Approximate values from a learned model for materials that may not exist:

compound & method & remark & result \\
\hline
In0.1875Ga0.8125As0.375P0.625/In0.3125Ga0.6875As, pseudomorphic on GaAs(001) & ML-HSE06 with spin–orbit coupling & this method failed a lab check & VBO (In0.1875Ga0.8125As0.375P0.625 − In0.3125Ga0.6875As) -0.36 eV \\
Al0.1875Ga0.8125As0.1875P0.8125/GaAs, pseudomorphic on In0.0625Al0.9375As(001) & ML-HSE06 with spin–orbit coupling & this method failed a lab check & VBO (Al0.1875Ga0.8125As0.1875P0.8125 − GaAs) -0.31 eV \\
InAs0.875Sb0.125/In0.3125Ga0.6875P, pseudomorphic on GaP0.5625Sb0.4375(110) & ML-HSE06 with spin–orbit coupling & this method failed a lab check & VBO (InAs0.875Sb0.125 − In0.3125Ga0.6875P) 0.89 eV \\
In0.375Al0.625As0.375P0.625/In0.0625Al0.9375As, pseudomorphic on GaSb(001) & ML-HSE06 with spin–orbit coupling & this method failed a lab check & VBO (In0.375Al0.625As0.375P0.625 − In0.0625Al0.9375As) -0.06 eV \\
Al0.625Ga0.375As/GaAs, pseudomorphic on In0.25Ga0.75As(001) & ML-HSE06 with spin–orbit coupling & this method failed a lab check & VBO (Al0.625Ga0.375As − GaAs) -0.37 eV \\
In0.125Al0.3125Ga0.5625As/GaAs, pseudomorphic on InP(110) & ML-HSE06 with spin–orbit coupling & this method failed a lab check & VBO (In0.125Al0.3125Ga0.5625As − GaAs) -0.19 eV \\
AlP0.4375Sb0.5625/InP, pseudomorphic on InP(001) & ML-HSE06 with spin–orbit coupling & this method failed a lab check & VBO (AlP0.4375Sb0.5625 − InP) 0.41 eV \\
GaAs0.9375Sb0.0625/In0.0625Ga0.9375As on GaP(001) & ML-HSE06 with spin–orbit coupling & this method failed a lab check & VBO (GaAs0.9375Sb0.0625 − In0.0625Ga0.9375As) 0.10 eV \\
Ge0.96875Sn0.03125/Si0.9375Sn0.0625, pseudomorphic on Si(001) & ML-HSE06 with spin–orbit coupling & this method failed a lab check & VBO (Ge0.96875Sn0.03125 − Si0.9375Sn0.0625) 0.87 eV \\
GaP0.5Sb0.5/In0.375Al0.625P, pseudomorphic on Ge0.875Sn0.125(110) & ML-HSE06 with spin–orbit coupling & this method failed a lab check & VBO (GaP0.5Sb0.5 − In0.375Al0.625P) 0.98 eV \\
Ge/In0.75Al0.25P, pseudomorphic on GaP(001) & ML-HSE06 with spin–orbit coupling & this method failed a lab check & VBO (Ge − In0.75Al0.25P) 1.09 eV \\
In0.125Al0.875As0.625P0.375/Si on Ge0.9Sn0.1(001) & ML-HSE06 with spin–orbit coupling & this method failed a lab check & VBO (In0.125Al0.875As0.625P0.375 − Si) -0.50 eV \\
Al0.8125Ga0.1875As0.9375Sb0.0625/In0.5625Al0.4375As on InP(001) & ML-HSE06 with spin–orbit coupling & this method failed a lab check & VBO (Al0.8125Ga0.1875As0.9375Sb0.0625 − In0.5625Al0.4375As) 0.03 eV \\
Zn0.1875Mg0.8125S/Al0.5625Ga0.4375As, pseudomorphic on Al0.75Ga0.25P(001) & ML-HSE06 with spin–orbit coupling & this method failed a lab check & VBO (Zn0.1875Mg0.8125S − Al0.5625Ga0.4375As) -2.25 eV \\
Al0.625Ga0.375P0.625Sb0.375/GaAs0.75P0.25, pseudomorphic on In0.4375Ga0.5625P(001) & ML-HSE06 with spin–orbit coupling & this method failed a lab check & VBO (Al0.625Ga0.375P0.625Sb0.375 − GaAs0.75P0.25) 0.17 eV \\
In0.3125Ga0.6875As/ZnS0.375Te0.625 on GaAs(110) & ML-HSE06 with spin–orbit coupling & this method failed a lab check & VBO (In0.3125Ga0.6875As − ZnS0.375Te0.625) 0.35 eV \\
GaSb/Zn0.5Cd0.5Se on Zn0.25Cd0.75Se(001) & ML-HSE06 with spin–orbit coupling & this method failed a lab check & VBO (GaSb − Zn0.5Cd0.5Se) 1.54 eV \\
In0.8125Al0.1875As0.375P0.625/GaP on In0.125Al0.875As(110) & ML-HSE06 with spin–orbit coupling & this method failed a lab check & VBO (In0.8125Al0.1875As0.375P0.625 − GaP) 0.08 eV \\
In0.125Ga0.875As0.1875Sb0.8125/In0.75Al0.25P0.3125Sb0.6875, pseudomorphic on GaSb(110) & ML-HSE06 with spin–orbit coupling & this method failed a lab check & VBO (In0.125Ga0.875As0.1875Sb0.8125 − In0.75Al0.25P0.3125Sb0.6875) 0.14 eV \\
In0.0625Al0.0625Ga0.875As/GaAs0.125Sb0.875, pseudomorphic on GaSb(110) & ML-HSE06 with spin–orbit coupling & this method failed a lab check & VBO (In0.0625Al0.0625Ga0.875As − GaAs0.125Sb0.875) -0.32 eV \\
InAs0.25P0.75/In0.625Al0.125Ga0.25As0.0625P0.9375 on InP(110) & ML-HSE06 with spin–orbit coupling & this method failed a lab check & VBO (InAs0.25P0.75 − In0.625Al0.125Ga0.25As0.0625P0.9375) 0.11 eV \\
In0.125Ga0.875As/Hg0.125Mg0.875S on InP(110) & ML-HSE06 with spin–orbit coupling & this method failed a lab check & VBO (In0.125Ga0.875As − Hg0.125Mg0.875S) 1.95 eV \\
In0.8125Ga0.1875As/AlAs0.4375Sb0.5625 on InP(001) & ML-HSE06 with spin–orbit coupling & this method failed a lab check & VBO (In0.8125Ga0.1875As − AlAs0.4375Sb0.5625) 0.04 eV \\
Zn0.6875Cd0.3125S/In0.0625Al0.9375As0.5P0.5, pseudomorphic on GaAs(110) & ML-HSE06 with spin–orbit coupling & this method failed a lab check & VBO (Zn0.6875Cd0.3125S − In0.0625Al0.9375As0.5P0.5) -0.92 eV \\